SrNiGeO6 (P-31c) / ML-r2SCAN / stiffness coefficient c11: 257 GPa
SrBr₂·H₂O (Pnma, #62) / ML-r2SCAN / stiffness coefficient c11: 41 GPa
BaSc2Se4 (Pnma) / ML-r²SCAN+rVV10 / stiffness coefficient c11: 102 GPa
LaPtZn₂ (Cmcm, #63) / ML-r2SCAN / stiffness coefficient c11: 127 GPa
LaAl₄Ga₂Sn₄ (C2, #5) / ML-r2SCAN / stiffness coefficient c11: 94 GPa
GeSe (I4cm) / ML-r2SCAN / stiffness coefficient c11: 92 GPa
Sc6PtAg5 (Immm) / ML-r2SCAN / stiffness coefficient c11: 140 GPa
SrB₂Se₄ (Cc, #9) / ML-r²SCAN+rVV10 and r²SCAN / stiffness coefficient c11: 65 GPa
HgBe₄Te₅ (I-4m2, #119) / ML-r²SCAN+rVV10 / stiffness coefficient c11: 109 GPa
CaIn₂Te₄ (I422, #97) / ML-r²SCAN+rVV10 / stiffness coefficient c11: 41 GPa
Ta₄Re₃C₄ (I4/mmm, #139) / ML-r2SCAN / stiffness coefficient c11: 594 GPa
LaRhAuGe2 (P4/nmm) / ML-r2SCAN / stiffness coefficient c11: 184 GPa
HfZrBPt₆ (Fm-3m, #225) / ML-r2SCAN / stiffness coefficient c11: 332 GPa
La3Al5Mo10Au2 (Cmcm) / ML-r2SCAN / stiffness coefficient c11: 223 GPa
B₈H₈N₂Br₂ (C2/m, #12) / ML-r²SCAN+rVV10 / stiffness coefficient c11: 29 GPa
YPd₂SbFe (P4/nmm, #129) / ML-r2SCAN / stiffness coefficient c11: 145 GPa
Hf₂Ti₂Fe₃C₃Se₂ (Amm2, #38) / ML-r2SCAN / stiffness coefficient c11: 291 GPa
Zn2Ru (I4/mmm) / ML-r2SCAN / stiffness coefficient c11: 226 GPa
YRhF6 (R-3) / ML-r2SCAN / stiffness coefficient c11: 38 GPa
KY(CO₃)F₂ (Pnma, #62) / ML-r2SCAN / stiffness coefficient c11: 105 GPa
Li₈Mo₅N₃ (R-3m, #166) / ML-r2SCAN / stiffness coefficient c11: 233 GPa
BaZnCoF6 (P42/mcm) / ML-r²SCAN+U / stiffness coefficient c11: 96 GPa
CaY₂SnO₆ (R3, #146) / ML-r2SCAN / stiffness coefficient c11: 259 GPa
Mg2Zr5Cr4Sb5 (P-6m2) / ML-r2SCAN / stiffness coefficient c11: 165 GPa
ZrCoRhCu (Amm2, #38) / ML-r2SCAN / stiffness coefficient c11: 262 GPa
OsMo₆Y₆ (C2/m, #12) / ML-r²SCAN+rVV10 / stiffness coefficient c11: 170 GPa
SmAgSn (P-62m, #189) / ML-r2SCAN / stiffness coefficient c11: 128 GPa
Mg₆AlGa₂Pd (P2₁/m, #11) / ML-r2SCAN / stiffness coefficient c11: 93 GPa
MnAl₈VRh₁₀ (C2/m, #12) / ML-r2SCAN / stiffness coefficient c11: 355 GPa
Cu₂InAlTe₄ (I-4, #82) / ML-r²SCAN+rVV10 and r²SCAN / stiffness coefficient c11: 73 GPa
Ba₂RaS₃ (P-3m1, #164) / ML-r²SCAN+rVV10 / stiffness coefficient c11: 75 GPa
Ho₂Pt₅Si₂ (P4/mmm, #123) / ML-r2SCAN / stiffness coefficient c11: 253 GPa